Surrogate-model predictions

| compound | space group | system | functional | remark | result |
|---|---|---|---|---|---|
| 2H-molybdenum disulphide | - | (Cu_i–H_i) defect complex | ML-estimated hybrid DFT (HSE06) | shallow levels aren't counted | (0/2+) level relative to the valence band maximum 0.32 eV |
| 4H-silicon carbide | - | S-for-C substitution adjacent to a vanadium-for-C substitution | surrogate hybrid DFT (HSE06) | shallow levels aren't counted | (1+/2+) level relative to the valence band maximum 1.74 eV |
| cubic yttria | - | (Mo_Y–Ni_i) defect complex | ML-hybrid DFT (HSE06) | shallow levels aren't counted | (2+/3+) level relative to the valence band maximum 2.22 eV |
| calcium fluoride (CaF2) | No. 225 | (V_Ca–K_i) defect complex | surrogate hybrid DFT (HSE06) | shallow levels aren't counted | (1-/0) level relative to the valence band maximum 1.56 eV |
| monoclinic hafnia | No. 14 | (C_O–Na_Hf) defect complex | ML-predicted hybrid DFT (HSE06) | shallow levels aren't counted | (3+/5+) level relative to the valence band maximum 1.18 eV |
| beta-silicon nitride | No. 176 | (B_Si–Ca_Si) defect complex | ML-hybrid DFT (HSE06) | shallow levels aren't counted | (1-/0) level relative to the valence band maximum 1.16 eV |
| diamond cubic Si | Fd-3m | Pt on Si's site next to interstitial Ni | ML-predicted hybrid DFT (HSE06) | shallow levels aren't counted | (0/1+) level relative to the valence band maximum 0.25 eV |
| alpha-quartz silicon dioxide | No. 154 | (Cu_i–N_i) defect complex | estimated hybrid DFT (HSE06) | shallow levels aren't counted | (2-/0) level relative to the valence band maximum 6.96 eV |
| wurtzite zinc(II) oxide | No. 186 | (Lu_Zn–C_i) defect complex | surrogate hybrid DFT (HSE06) | shallow levels aren't counted | (2+/3+) level relative to the valence band maximum 0.41 eV |
| rutile SnO2 | P42/mnm | C on O's site next to Ta on Sn's site | estimated hybrid DFT (HSE06) | shallow levels aren't counted | (3+/5+) level relative to the valence band maximum 1.27 eV |
| wurtzite gallium(III) nitride | No. 186 | (Cu_Ga–Mn_Ga) defect complex | ML-predicted hybrid DFT (HSE06) | shallow levels aren't counted | (2-/1-) level relative to the valence band maximum 1.92 eV |
| InGaZnO4 | P2/m | Ba on In's site next to Fe on Zn's site, an ordered alloy | ML-estimated hybrid DFT (HSE06) | shallow levels aren't counted | (1-/0) level relative to the valence band maximum 2.55 eV |
| c-indium(III) oxide | - | (Fe_In–Sn_In) defect complex | estimated hybrid DFT (HSE06) | shallow levels aren't counted | (0/1+) level relative to the valence band maximum 2.1 eV |
| copper(I) oxide (Cu2O) | No. 224 | (Mg_Cu–Zr_Cu) defect complex | surrogate hybrid DFT (HSE06) | shallow levels aren't counted | (0/1+) level relative to the valence band maximum 1.22 eV |
| wurtzite aluminum nitride | - | (Li_Al–Be_i) defect complex | ML-hybrid DFT (HSE06) | shallow levels aren't counted | (2-/0) level relative to the valence band maximum 5.45 eV |
| h-BN | P63/mmc | In on B's site next to O on N's site | ML-hybrid DFT (HSE06) | shallow levels aren't counted | (1-/0) level relative to the valence band maximum 3.87 eV |
| hexagonal La2O3 | P-3m1 | C on O's site next to F on O's site | ML-estimated hybrid DFT (HSE06) | shallow levels aren't counted | (3-/1-) level relative to the valence band maximum 5.17 eV |
| alpha-Al2O3 | R-3c | La on Al's site next to interstitial Na | ML-hybrid DFT (HSE06) | shallow levels aren't counted | (2+/3+) level relative to the valence band maximum 0.05 eV |
| tetragonal STO | - | (B_Sr–Fe_Ti) defect complex | ML-hybrid DFT (HSE06) | shallow levels aren't counted | (1-/0) level relative to the valence band maximum 2.99 eV |
| baddeleyite (zirconium dioxide) | - | (Ga_Zr–Ni_i) defect complex | surrogate hybrid DFT (HSE06) | shallow levels aren't counted | (3-/2-) level relative to the valence band maximum 5.19 eV |
| alpha-stannous oxide | - | (Nb_Sn–Zn_Sn) defect complex | surrogate hybrid DFT (HSE06) | shallow levels aren't counted | (0/1+) level relative to the valence band maximum 0.12 eV |
| HfSiO4 | I41/amd | Sb on Si's site next to Te on O's site | estimated hybrid DFT (HSE06) | shallow levels aren't counted | (2+/3+) level relative to the valence band maximum 1.34 eV |
| alpha-beryllia | - | P-for-O substitution adjacent to vanadium at an interstitial site | ML-hybrid DFT (HSE06) | shallow levels aren't counted | (3+/4+) level relative to the valence band maximum 0.87 eV |
| monoclinic gallium(III) oxide | - | (Cu_Ga–In_Ga) defect complex | estimated hybrid DFT (HSE06) | shallow levels aren't counted | (2-/1-) level relative to the valence band maximum 2.85 eV |
| zinc-blende gallium(III) arsenide | No. 216 | (Mo_Ga–O_As) defect complex | ML-estimated hybrid DFT (HSE06) | shallow levels aren't counted | (0/1+) level relative to the valence band maximum 0.67 eV |
| zinc-blende cadmium telluride | No. 216 | (C_Te–V_Cd) defect complex | estimated hybrid DFT (HSE06) | shallow levels aren't counted | (0/2+) level relative to the valence band maximum 0.18 eV |